La2SbTa3O12 (P-1), (010) facet
functional: ML-DFT (r2SCAN)
ionisation energy: 6.22 eV

YNiAs (Pnma)
functional: ML-DFT (r2SCAN)
remark: without LO-TO splitting
ω_max(Γ): 237 cm⁻¹

Ag4AuGa3(CrO4)8 (C2/m)
functional: ML-DFT (r2SCAN)
predicted energy gap: 0.78 eV

SrTiO3/BiGa0.5Y0.5O3 on SrTiO3(001)
functional: an ML model of a dielectric-dependent hybrid with spin–orbit coupling
remark: this method failed a lab check
conduction band step from the first layer to the second layer: 0.87 eV

Ba3GaAs3 (Cmce), (100) surface
functional: ML-r2SCAN+rVV10
surface energy σ: 0.51 J m⁻²

Ba2Ni(SeO3)3 (P-1), (010) facet
functional: ML-r2SCAN+U
surface energy σ: 0.37 J m⁻²

In0.3125Ga0.6875Sb/CdS0.4375Se0.5625 on GaSb(001)
functional: ML-HSE06 with spin–orbit coupling
remark: this method failed a lab check
conduction band step from the first layer to the second layer: -0.46 eV

a-SiO2/(Ga,Nd)Ox/a-HfO2 (Ga:Nd = 75:25 in the interlayer)
functional: ML-DFT (r2SCAN)
remark: a learned potential made the glass; this method failed a lab check; the HfO2 is largely crystalline
Vth change: -0.122 V

Bi2Ge2O7 (P-31m)
functional: ML-DFT (r2SCAN)
ΔEf: -1.52 eV per atom

CaTi2SnO6 (Pmn21), (011) surface, from the bulk band edges
functional: ML-DFT (r2SCAN)
ionisation energy: 5.07 eV

yttrium oxyfluoride (YOF) (P4/nmm), oxygen-site nitrogen
functional: ML-r2SCAN with HSE06 band edges
remark: further charges may be stable
acceptor ionization energy (0/-): 2.26 eV

VAgP2Se6 in bilayer form
functional: ML-r2SCAN+rVV10
remark: this method failed a lab check
separation energy per unit area: 0.263 J m⁻²

TaCrSi (P-62m)
functional: ML-DFT (r2SCAN)
shear modulus G: 129 GPa

ordered Mg0.25Zn0.75Te (P-43m), magnesium-on-zinc antisite defect
functional: ML-r2SCAN with HSE06 band edges
remark: further charges may be stable
E(+/0) - E_VBM: 0.01 eV

LiGe3P3 (Pbam), (100) surface, from the bulk band edges
functional: ML-DFT (r2SCAN)
ionisation energy: 4.65 eV

PdSn26C27 (F-43m)
functional: ML-DFT (r2SCAN)
bulk elastic modulus: 141 GPa

AgHgAlTe3 (Cm), Al vacancy, in the growth that favours it most
functional: ML-r2SCAN+rVV10 with HSE06 band edges
remark: further charges may be stable
formation energy with the Fermi level at midgap: 0.82 eV

TiNiGa on AlSb(110)
functional: ML-r2SCAN with HSE06 band edges
remark: this method failed a lab check
n-type Schottky barrier: 0.82 eV

cubic YMg(100) deposited on TaN(10-10) (P-6m2)
functional: ML-r2SCAN+rVV10
remark: this method failed a lab check
work of separation per unit area: 2.81 J m⁻²

TiAl(101)–SiO2(111) (α-cristobalite structure) interface
functional: ML-r2SCAN+rVV10 with HSE06 band edges
n-type Schottky barrier: 3.95 eV

melt-quenched amorphous SiMgON (28.1 at.% Si, 8.9 at.% Mg, 59.3 at.% O and 3.8 at.% N)
functional: ML-r2SCAN+rVV10
remark: a learned potential made the glass
E_form: -2.83 eV per atom

AgAl(WO4)2 (C2/m)
functional: ML-DFT (r2SCAN)
shear modulus G: 42.7 GPa

Cs2Fe3S4 (Ibam)
functional: ML-r2SCAN and HSE06
total (electronic + ionic) dielectric constant: 8.9

amorphous C92Ba8 oxide
functional: ML-r2SCAN+rVV10
remark: a learned potential made the glass
E-modulus: 37.9 GPa